Machine-learning estimates, not calculations

ML-estimated HSE predicts that the P_C-Te_C associate in cubic diamond (carbon) (remark: shallow levels aren't counted) has a charge-state transition level (+1/0) under the CBM of 1.77 eV.

ML-estimated HSE predicts that Sb on Al's site next to interstitial O in wurtzite AlN (space group P63mc) (remark: shallow levels aren't counted) has a charge-state transition level (0/−2) referenced to the VBM of 4.57 eV.

ML-r²SCAN predicts that vacancy-mediated hafnium diffusion on the silicon sublattice in silicon carbide (SiC) (space group P63mc) (4H, q=+4) has a migration barrier of 4.28 eV.

estimated HSE gives the Pd_Si-C_i associate in diamond cubic silicon (space group Fd-3m) a binding energy of the complex (positive = bound) for (Pd_Si-C_i)[0] from Pd_Si[0] + C_i[0] of 1.6 eV.

ML-estimated HSE predicts that the Nb_Ga-Y_Ga associate in wurtzite gallium nitride (space group P63mc) (remark: shallow levels aren't counted) has a charge-state transition level (+2/+1) referenced to the VBM of 2.1 eV.

estimated HSE predicts that the Co_i-Fe_i associate in zincite (zinc oxide) (remark: shallow levels aren't counted) has a charge-state transition level (+3/+2) referenced to the VBM of 0.86 eV.

ML-predicted HSE gives the Fe_Zr-Y_Hf associate in ordered Hf0.5Zr0.5O2 (space group Pc) (ordered mixed crystal) a binding energy of the complex (positive = bound) for EF = Ev + Eg/2 of -0.06 eV.

ML-predicted HSE predicts that Ru migration by the interstitial mechanism in ZnS (space group F-43m) (zinc-blende, charge +1) has a migration barrier of 0.76 eV.

ML-predicted HSE gives the B_Si-O_i associate in low quartz (silica) (remark: shallow levels aren't counted) a charge-state transition level (0/−1) referenced to the VBM of 3.25 eV.

ML-HSE gives the Fe_Hf-Ti_Hf associate in m-hafnia a binding energy of the complex (positive = bound) for (Fe_Hf-Ti_Hf)[−3] from Fe_Hf[−2] + Ti_Hf[−1] of -0.31 eV.

ML-HSE predicts that the Ag_W-Ta_W associate in 2H-tungsten diselenide (remark: shallow levels aren't counted) has a charge-state transition level (0/−1) referenced to the VBM of 0.43 eV.

surrogate HSE gives the Mg_Sn-Ti_Sn associate in rutile tin dioxide (space group P42/mnm) a binding energy of the complex (positive = bound) for (Mg_Sn-Ti_Sn)[−2] from Mg_Sn[−2] + Ti_Sn[0] of 0.27 eV.

ML-estimated HSE predicts that boron diffusing interstitially in gallium antimonide (GaSb) (space group F-43m) (zinc-blende, q=-1) has a migration barrier of 0.8 eV.

estimated r²SCAN predicts that molybdenum diffusing interstitially in germania (GeO2) (space group P42/mnm) (rutile, q=+3) has a migration barrier of 2.2 eV.

ML-HSE predicts that interstitial Al next to interstitial K in theta-Al2O3 (space group C2/m) has a binding energy of the complex (positive = bound) for n-type limit, EF = Ec of 1.31 eV.

ML-predicted r²SCAN predicts that nitrogen diffusing interstitially in zirconium dioxide (ZrO2) (space group P21/c) (monoclinic, q=+5) has a migration barrier of 1.56 eV.

surrogate r²SCAN predicts that strontium diffusing interstitially in disilicon dinitride oxide (Si2N2O) (space group Cmc21) (orthorhombic, q=+2) has a migration barrier of 1.16 eV.

estimated HSE gives the O_As-K_i associate in CuAu-type In0.5Ga0.5As (ordered mixed crystal) a binding energy of the complex (positive = bound) for neutral defects of 0.25 eV.

ML-HSE gives silicon diffusing interstitially in yttrium oxyfluoride (YOF) (space group R-3m) (rhombohedral, q=0) a migration barrier of 1.24 eV.

estimated HSE gives the La_Ga-Zn_Ga associate in β-gallium(III) oxide (space group C2/m) a binding energy of the complex (positive = bound) for neutral defects of 0.33 eV.

ML-predicted HSE predicts that the Ba_B-Y_B associate in h-boron nitride has a binding energy of the complex (positive = bound) for (Ba_B-Y_B)[0] from Ba_B[0] + Y_B[0] of 1.3 eV.

surrogate HSE gives the Ga_In-Be_i associate in zinc-blende indium phosphide a binding energy of the complex (positive = bound) for (Ga_In-Be_i)[0] from Ga_In[0] + Be_i[0] of 0.21 eV.

surrogate HSE gives Be migration by the interstitial mechanism in LiTaO3 (space group R3c) (rhombohedral, charge +2) a migration barrier of 1.02 eV.

estimated HSE gives the Ga_Ce-Zn_Ce associate in ceria (cerium dioxide) a binding energy of the complex (positive = bound) for EF = Ev + Eg/2 of 0.21 eV.